crystal	theory	remark	result
PbSnO3/K0.5Na0.5Ta0.75Nb0.25O3 on KTa0.5Nb0.5O3(001)	an ML model of a dielectric-dependent hybrid + SOC	this method failed a lab check	conduction band offset ΔEc (positive if lower in PbSnO3) -0.12 eV
KTaO3/Pb0.5Ca0.5ZrO3 heterostructure on a (001) SrTiO3 substrate	an ML model of a dielectric-dependent hybrid + SOC	this method failed a lab check	conduction band offset ΔEc (positive if lower in KTaO3) 1.77 eV
SrSn0.25Ti0.75O3/Ba0.5Pb0.5Zr0.5Ge0.5O3 on BiInO3(001)	an ML model of a dielectric-dependent hybrid + SOC	this method failed a lab check	conduction band offset ΔEc (positive if lower in SrSn0.25Ti0.75O3) 1.27 eV
PbZrO3/PbSnO3 heterostructure on a (001) SrHfO3 substrate	an ML model of a dielectric-dependent hybrid + SOC	this method failed a lab check	conduction band offset ΔEc (positive if lower in PbZrO3) -0.72 eV
Y0.5La0.5ScO3/PbTi0.75Hf0.25O3 heterostructure on a (001) KTaO3 substrate	an ML model of a dielectric-dependent hybrid + SOC	this method failed a lab check	conduction band offset ΔEc (positive if lower in La0.5Y0.5ScO3) -2.83 eV
NaTaO3/KNbO3 on K0.5Ag0.5TaO3(001)	an ML model of a dielectric-dependent hybrid + SOC	this method failed a lab check	conduction band offset ΔEc (positive if lower in NaTaO3) -1.02 eV
BiScO3/Pb0.5Sr0.5TiO3 heterostructure on a (001) KNbO3 substrate	an ML model of a dielectric-dependent hybrid + SOC	this method failed a lab check	conduction band offset ΔEc (positive if lower in BiScO3) -0.79 eV
Bi0.5La0.5LuO3/KTaO3 heterostructure on a (001) Ca0.5Pb0.5HfO3 substrate	an ML model of a dielectric-dependent hybrid + SOC	this method failed a lab check	conduction band offset ΔEc (positive if lower in La0.5Bi0.5LuO3) -1.23 eV
β-Ga1.25Al0.75O3/β-Al1.25In0.5Ga0.25O3 heterostructure on a (010) β-Al0.25In0.25Ga1.5O3 substrate	an ML model of a dielectric-dependent hybrid + SOC	this method failed a lab check	conduction band offset ΔEc (positive if lower in β-Al0.75Ga1.25O3) -0.31 eV
NaSbO3/CaTiO3 heterostructure on a (001) NaNbO3 substrate	an ML model of a dielectric-dependent hybrid + SOC	this method failed a lab check	conduction band offset ΔEc (positive if lower in NaSbO3) 1.30 eV
KNb0.5Ta0.5O3/KNbO3 heterostructure on a (001) SrHf0.75Ti0.25O3 substrate	an ML model of a dielectric-dependent hybrid + SOC	this method failed a lab check	conduction band offset ΔEc (positive if lower in KTa0.5Nb0.5O3) -0.28 eV
β-Al0.5In0.25Ga1.25O3/β-AlGa0.75In0.25O3 heterostructure on a (−201) β-Al0.5Ga1.5O3 substrate	an ML model of a dielectric-dependent hybrid + SOC	this method failed a lab check	conduction band offset ΔEc (positive if lower in β-Al0.5In0.25Ga1.25O3) 0.37 eV
BiSc0.5Al0.5O3/SrSnO3 heterostructure on a (001) KTaO3 substrate	an ML model of a dielectric-dependent hybrid + SOC	this method failed a lab check	conduction band offset ΔEc (positive if lower in BiAl0.5Sc0.5O3) -0.08 eV
BaSnO3/KTaO3 heterostructure on a (001) KNb0.5Sb0.5O3 substrate	an ML model of a dielectric-dependent hybrid + SOC	this method failed a lab check	conduction band offset ΔEc (positive if lower in BaSnO3) 0.41 eV
AgNb0.75Ta0.25O3/Pb0.5Ba0.5TiO3 heterostructure on a (001) LaScO3 substrate	an ML model of a dielectric-dependent hybrid + SOC	this method failed a lab check	conduction band offset ΔEc (positive if lower in AgTa0.25Nb0.75O3) 0.24 eV
β-Ga0.5Al1.5O3/β-Ga0.75Al1.25O3 heterostructure on a (010) β-Al0.5In0.25Ga1.25O3 substrate	an ML model of a dielectric-dependent hybrid + SOC	this method failed a lab check	conduction band offset ΔEc (positive if lower in β-Al1.5Ga0.5O3) -0.18 eV
AgSbO3/KSb0.75Nb0.25O3 heterostructure on a (001) Ba0.5Pb0.5TiO3 substrate	an ML model of a dielectric-dependent hybrid + SOC	this method failed a lab check	conduction band offset ΔEc (positive if lower in AgSbO3) 1.31 eV
β-Al0.5In0.25Ga1.25O3/β-Al1.25In0.5Ga0.25O3 on β-Ga2O3(001)	an ML model of a dielectric-dependent hybrid + SOC	this method failed a lab check	conduction band offset ΔEc (positive if lower in β-Al0.5In0.25Ga1.25O3) 0.24 eV
Y0.5La0.5ScO3/La0.5Y0.5Al0.25Sc0.75O3 heterostructure on a (001) LaGaO3 substrate	an ML model of a dielectric-dependent hybrid + SOC	this method failed a lab check	conduction band offset ΔEc (positive if lower in La0.5Y0.5ScO3) 0.08 eV
K0.5Ag0.5Ta0.5Nb0.5O3/Na0.5K0.5TaO3 heterostructure on a (001) Sr0.5Pb0.5HfO3 substrate	an ML model of a dielectric-dependent hybrid + SOC	this method failed a lab check	conduction band offset ΔEc (positive if lower in K0.5Ag0.5Ta0.5Nb0.5O3) 0.35 eV
SrZr0.75Hf0.25O3/LaScO3 on SrZrO3(001)	an ML model of a dielectric-dependent hybrid + SOC	this method failed a lab check	conduction band offset ΔEc (positive if lower in SrZr0.75Hf0.25O3) 0.61 eV
SrHf0.75Zr0.25O3/BaSnO3 heterostructure on a (001) SrTiO3 substrate	an ML model of a dielectric-dependent hybrid + SOC	this method failed a lab check	conduction band offset ΔEc (positive if lower in SrZr0.25Hf0.75O3) -2.78 eV
β-Al0.5In0.25Ga1.25O3/β-Al1.5In0.25Ga0.25O3 heterostructure on a (−201) β-Al1.5In0.25Ga0.25O3 substrate	an ML model of a dielectric-dependent hybrid + SOC	this method failed a lab check	conduction band offset ΔEc (positive if lower in β-Al0.5In0.25Ga1.25O3) 0.75 eV
CaSnO3/NaSbO3 heterostructure on a (001) YScO3 substrate	an ML model of a dielectric-dependent hybrid + SOC	this method failed a lab check	conduction band offset ΔEc (positive if lower in CaSnO3) -1.85 eV
Sr0.5Ca0.5SnO3/NaTaO3 on KTaO3(001)	an ML model of a dielectric-dependent hybrid + SOC	this method failed a lab check	conduction band offset ΔEc (positive if lower in Sr0.5Ca0.5SnO3) -0.08 eV
SrSnO3/LaScO3 heterostructure on a (001) SrTiO3 substrate	an ML model of a dielectric-dependent hybrid + SOC	this method failed a lab check	conduction band offset ΔEc (positive if lower in SrSnO3) 2.37 eV
β-Al0.25In0.25Ga1.5O3/β-Ga0.75Al1.25O3 heterostructure on a (001) β-Ga2O3 substrate	an ML model of a dielectric-dependent hybrid + SOC	this method failed a lab check	conduction band offset ΔEc (positive if lower in β-Al0.25In0.25Ga1.5O3) 1.08 eV
Ca0.5Sr0.5SnO3/NaSbO3 heterostructure on a (001) GdScO3 substrate	an ML model of a dielectric-dependent hybrid + SOC	this method failed a lab check	conduction band offset ΔEc (positive if lower in Sr0.5Ca0.5SnO3) -1.74 eV
Ba0.5Sr0.5Hf0.5Sn0.5O3/SrHfO3 heterostructure on a (001) PbZrO3 substrate	an ML model of a dielectric-dependent hybrid + SOC	this method failed a lab check	conduction band offset ΔEc (positive if lower in Ba0.5Sr0.5Hf0.5Sn0.5O3) -0.12 eV
BiScO3/KNbO3 on PbSn0.5Ti0.5O3(001)	an ML model of a dielectric-dependent hybrid + SOC	this method failed a lab check	conduction band offset ΔEc (positive if lower in BiScO3) -1.29 eV
PbTiO3/LaScO3 heterostructure on a (001) PbZr0.5Hf0.5O3 substrate	an ML model of a dielectric-dependent hybrid + SOC	this method failed a lab check	conduction band offset ΔEc (positive if lower in PbTiO3) 2.71 eV
Ag0.5K0.5NbO3/PbGe0.25Ti0.75O3 heterostructure on a (001) NdGaO3 substrate	an ML model of a dielectric-dependent hybrid + SOC	this method failed a lab check	conduction band offset ΔEc (positive if lower in K0.5Ag0.5NbO3) 0.57 eV